Estimates for ideal, clean interfaces

the tetragonal CoPt(100)/hexagonal YGa2(0001) interface was studied in estimated r2SCAN+rVV10, where its work of separation (WoS) equals 4.21 J/m².
the tetragonal molybdenum disilicide (001)/cubic scandium trialuminide (110) interface was studied in estimated r2SCAN+rVV10, where its work of separation (WoS) equals 2.81 J/m².
Within estimated r2SCAN+rVV10, the L12 CuAu3(100)/hexagonal technetium(10-10) interface is found to have a work of separation (WoS) of 3.94 J/m².
Within estimated r2SCAN+rVV10, the tetragonal MnIr(110)/rhombohedral gallium fluoride (10-14) interface (remark: this method failed a lab check: work of separation) is found to have a work of separation (WoS) of 1.49 J/m².
the hexagonal ZrNi3(10-10)/c-BN(100) interface was studied in estimated r2SCAN+rVV10 (remark: this method failed a lab check: work of separation), where its work of separation (WoS) equals 3.25 J/m².
the tetragonal copper indium diselenide (110)/trigonal calcium magnesium nitride (10-11) interface was studied in estimated r2SCAN+rVV10, where its work of separation (WoS) equals 0.72 J/m².
Within estimated r2SCAN+rVV10, the rhombohedral GST124(0001)/cubic zinc sulfide (111)B interface is found to have a work of separation (WoS) of 0.37 J/m².
Within estimated r2SCAN+rVV10, the hexagonal LaCu2(0001)/trigonal Li2CeP2(0001) interface (remark: this method failed a lab check: work of separation) is found to have a work of separation (WoS) of 1.74 J/m².
Within estimated r2SCAN+rVV10, the tetragonal Ba4As2O(001)/hexagonal aluminum nitride (10-10) interface is found to have a work of separation (WoS) of 1.6 J/m².
the rock-salt lithium iodide (100)/hexagonal cadmium sulfide (10-10) interface was studied in estimated r2SCAN+rVV10, where its work of separation (WoS) equals 0.4 J/m².
Sb(0001) on Y2SiO5(001) (X2 oxyorthosilicate structure) was studied in estimated r2SCAN+rVV10 (remark: this method failed a lab check: a work of adhesion's change between two substrates), where its interfacial cleavage energy equals 0.39 J/m².
the cerium(001)/β-gallia-structured alumina(100) interface was studied in estimated r2SCAN+rVV10 (remark: this method failed a lab check: a work of adhesion's change between two substrates), where its interfacial cleavage energy equals 0.93 J/m².
the tetragonal MnPd(110)/orthorhombic Y4C5(100) interface was studied in estimated r2SCAN+rVV10, where its work of separation (WoS) equals 1.85 J/m².
the C15 NdMg2(110)/cubic LiZn(110) interface was studied in estimated r2SCAN+rVV10, where its work of separation (WoS) equals 1.77 J/m².
Within estimated r2SCAN+rVV10, the body-centered tetragonal indium(101)/trigonal germanium dioxide (10-10) interface (remark: this method failed a lab check: work of separation) is found to have a work of separation (WoS) of 1.78 J/m².
the orthorhombic Ta5B6(010)/cubic erbium antimonide (100) interface was studied in estimated r2SCAN+rVV10, where its work of separation (WoS) equals 2.26 J/m².
the cubic PdCu3(100)/monoclinic Ta2Te3(20-1) interface was studied in estimated r2SCAN+rVV10, where its work of separation (WoS) equals 1.36 J/m².
the L12 ScRh3(111)/α-Cr2O3(01-12) interface was studied in estimated r2SCAN+rVV10 (remark: this method failed a lab check: work of separation), where its work of separation (WoS) equals 2.37 J/m².
Pm-3m YZn(100) on Cmcm TaB(010) was studied in estimated r2SCAN+rVV10, where its work of separation (WoS) equals 4.01 J/m².
Within estimated r2SCAN+rVV10, the molybdenum(110)/iridium monosilicide (011) interface (remark: this method has passed no lab check, and failed one on pairs that react) is found to have an interfacial cleavage energy of 4.19 J/m².
Within estimated r2SCAN+rVV10, the kagome CoSn(0001)/cubic lanthanum(110) interface is found to have a work of separation (WoS) of 3.21 J/m².
Within estimated r2SCAN+rVV10, the cubic trimolybdenum silicide (110)/orthorhombic Si2CN4(100) interface (remark: this method failed a lab check: work of separation) is found to have a work of separation (WoS) of 2.41 J/m².
the hexagonal silicon nitride (0001)/hexagonal magnesium telluride (10-10) interface was studied in estimated r2SCAN+rVV10, where its work of separation (WoS) equals 1.62 J/m².
the tetragonal Nb3B2(100)/fcc gold(111) interface was studied in estimated r2SCAN+rVV10, where its work of separation (WoS) equals 3.3 J/m².
the bcc potassium(100)/tetragonal titanium trialuminide (112) interface was studied in estimated r2SCAN+rVV10, where its work of separation (WoS) equals 0.71 J/m².
the hexagonal magnesium(10-10)/cubic LaRh2(100) interface was studied in estimated r2SCAN+rVV10, where its work of separation (WoS) equals 2.5 J/m².
the copper(001)/yttrium fluoride (001) interface was studied in estimated r2SCAN+rVV10 (remark: this method failed a lab check: a work of adhesion's change between two substrates), where its interfacial cleavage energy equals 0.67 J/m².
P63/mmc Ru(0001) on R-3 CaSnF6(01-12) was studied in estimated r2SCAN+rVV10 (remark: this method failed a lab check: work of separation), where its work of separation (WoS) equals 0.58 J/m².
the tetragonal Ta2Ni(110)/cubic scandium trialuminide (111) interface was studied in estimated r2SCAN+rVV10, where its work of separation (WoS) equals 4.47 J/m².
Within estimated r2SCAN+rVV10, the B2 ErMg(100)/fcc rhodium(111) interface is found to have a work of separation (WoS) of 4.4 J/m².
Within estimated r2SCAN+rVV10, P4/mmm TaRu(110) on P-421c Pd4Se(001) is found to have a work of separation (WoS) of 4.73 J/m².
I41/amd MoB(001) on Pbcn FeAl3Si2(100) was studied in estimated r2SCAN+rVV10, where its work of separation (WoS) equals 3.1 J/m².